Learned estimates of DFT results.

ML-r2SCAN+rVV10 predicts that a Ta8Ti(3-1-21) slab in R-3 has a surface energy γ of 2.9 J/m². ML-r2SCAN predicts that a CaCe2Cs3S6(112) slab in C2/m has an E_ads(Cl) from r2SCAN of -1.6 eV.